A fitted model's guesses for materials that may not exist

We ran ML-RPBE on the (010) surface of YSbMn (space group Cmcm) and found that its *CH$_{3}$ adsorption energy ΔE from RPBE is 0.64 eV.
When the (10-1) surface of Ni4PdN (space group C2/c) is calculated with an ML model of the study of adsorption in HSE06+D4 (starting from r2SCAN's structures), the Cl adsorption energy (HSE06+D4) is -1.57 eV.
We ran ML-BEEF-vdW, on RPBE's structures on a (113)-oriented surface of gallium hafnium oxide Ga$_{2}$HfO$_{5}$ (space group Pnnm) and found that its BEEF-vdW-computed energy of adsorption for CO is -0.53 eV.
When the (110) surface of ReRuAl (space group P4mm) is calculated with ML-r2SCAN, the E$_{ads}$(N) from r2SCAN is -1.41 eV.